Surrogate-model predictions

crystal; theory; remark; result
Mo3Te4(10-11) deposited on Pb(111); surrogate r2SCAN+rVV10; -; work of separation per unit area 0.8 J/m2
V-terminated A15-type V3Si(001)–Tl(0001) interface; surrogate r2SCAN+rVV10; this method has passed no lab check, and failed one on pairs that react; interface separation energy 1.8 J/m2
Pnnm CuSe2(010) on I4/mcm Cr5B3(001); surrogate r2SCAN+rVV10; -; work of separation per unit area 4.1 J/m2
P63/mmc Ru(10-10) on I4/mcm Zr2Si(101); surrogate r2SCAN+rVV10; -; work of separation per unit area 5.2 J/m2
SrCuAs(10-10) deposited on GaSb(100); surrogate r2SCAN+rVV10; -; work of separation per unit area 1.2 J/m2
SiO2(101) [P41212] deposited on SrMg2Sb2(10-11); surrogate r2SCAN+rVV10; -; work of separation per unit area 1.7 J/m2
CdO(100) deposited on MgWO4(010); surrogate r2SCAN+rVV10; -; work of separation per unit area 1 J/m2
hexagonal YSi2(10-11) deposited on ZrRu(110); surrogate r2SCAN+rVV10; -; work of separation per unit area 3.1 J/m2
Pm-3m NbRh3(111) on P63/mmc NbSe2(0001); surrogate r2SCAN+rVV10; -; work of separation per unit area 2.1 J/m2
CuBS2(101) deposited on Lu2O3(110); surrogate r2SCAN+rVV10; -; work of separation per unit area 1.3 J/m2
P4/nmm PaAs2(001) on P63/mmc PdTe(10-10); surrogate r2SCAN+rVV10; -; work of separation per unit area 0.7 J/m2
KCl(100) deposited on Ba2ZnSb2(010); surrogate r2SCAN+rVV10; -; work of separation per unit area 0.3 J/m2